Surrogate-model predictions

compound & method & remark & result \\
\hline
tetragonal CuAl2(101)/cubic FeRh(100) junction & surrogate r2SCAN+rVV10 & - & work of interfacial separation 3.42 J/m² \\
orthorhombic Zn2SnO4(001) [spinel (100)]/tetragonal Cu2CdGeTe4(001) junction & surrogate r2SCAN+rVV10 & - & work of interfacial separation 0.93 J/m² \\
cubic ThTe(110)/tetragonal AgInSe2(101) junction & surrogate r2SCAN+rVV10 & this method failed a lab check: work of separation & work of interfacial separation 1.42 J/m² \\
cubic Ra(100)/orthorhombic ZrGe(110) junction & surrogate r2SCAN+rVV10 & - & work of interfacial separation 1.37 J/m² \\
tetragonal CuAl2(101)/tetragonal FePt(001) junction & surrogate r2SCAN+rVV10 & - & work of interfacial separation 4.06 J/m² \\
Sc(0001) on NiGe(111) (MnP structure) & surrogate r2SCAN+rVV10 & this method has passed no lab check, and failed one on pairs that react & work of separation (WoS) 3.48 J/m² \\
rhombohedral NaBiO3(0001)/cubic CuBr(110) junction & surrogate r2SCAN+rVV10 & - & work of interfacial separation 0.23 J/m² \\
Pm-3m VTc(110) on Fm-3m Li2Se(110) & surrogate r2SCAN+rVV10 & this method failed a lab check: work of separation & work of interfacial separation 1.56 J/m² \\